Machine-learning estimates, not calculations

ML-HSE06 hybrid DFT gives hafnium-site rhenium adjacent to interstitial nitrogen in monoclinic hafnium(IV) oxide (P2₁/c, #14) a binding energy (positive if they attract) (Re_Hf(+1) + N_i(-1) → Re_Hf–N_i(0)) of 0.94 eV.

surrogate HSE06 hybrid DFT predicts that nitrogen-site carbon adjacent to nitrogen-site fluorine in hexagonal boron nitride has a binding energy (positive if they attract) (Fermi level at mid-gap) of 2.67 eV.

surrogate HSE06 hybrid DFT gives Ag on Hf's site next to Ta on Hf's site in HfZrO4 (Pc) (an ordered alloy) a binding energy (positive if they attract) (Ag_Hf(-3) + Ta_Hf(-3) → Ag_Hf–Ta_Hf(-6)) of -0.87 eV.

ML-predicted HSE06 hybrid DFT gives molybdenum-site barium adjacent to interstitial chlorine in 2H-moly disulfide (P6₃/mmc, #194) a binding energy (positive if they attract) (Ba_Mo(0) + Cl_i(+1) → Ba_Mo–Cl_i(+1)) of 0.97 eV.

surrogate HSE06 hybrid DFT gives Ga on Ge's site next to interstitial O in diamond-cubic Ge (Fd-3m) a binding energy (positive if they attract) (Ga_Ge(-1) + O_i(0) → Ga_Ge–O_i(-1)) of 0.12 eV.

ML-HSE06 hybrid DFT gives interstitial chlorine adjacent to interstitial oxygen in diamond cubic elemental silicon (Fd3̄m, #227) a binding energy (positive if they attract) (Fermi level at the valence band's top) of 0.72 eV.

ML-estimated HSE06 hybrid DFT gives gallium-site calcium adjacent to oxygen-site nitrogen in indium gallium zinc oxide (P2/m, #10) (ordered alloy) a binding energy (positive if they attract) (Ca_Ga(-1) + N_O(-1) → Ca_Ga–N_O(-2)) of -0.92 eV.

ML-estimated HSE06 hybrid DFT predicts that nitrogen-site arsenic adjacent to aluminum-site boron in wurtzite aluminium nitride (P6₃mc, #186) has a binding energy (positive if they attract) (Fermi level at the conduction band's bottom) of 1.19 eV.

estimated HSE06 hybrid DFT predicts that C on Zn's site next to Fe on Zn's site in wurtzite ZnO (P63mc) has a binding energy (positive if they attract) (between neutral defects) of 0.5 eV.

ML-estimated HSE06 hybrid DFT gives silicon-site indium adjacent to interstitial chlorine in hafnon (hafnium(IV) silicate) a binding energy (positive if they attract) (Fermi level at mid-gap) of 0.69 eV.

ML-HSE06 hybrid DFT gives interstitial carbon adjacent to interstitial lithium in bixbyite yttrium sesquioxide a binding energy (positive if they attract) (C_i(+1) + Li_i(+1) → C_i–Li_i(+2)) of -0.12 eV.

ML-HSE06 hybrid DFT predicts that Nb on Zr's site next to W on Zr's site in monoclinic ZrO2 (P21/c) has a binding energy (positive if they attract) (Nb_Zr(+1) + W_Zr(+1) → Nb_Zr–W_Zr(+2)) of -0.06 eV.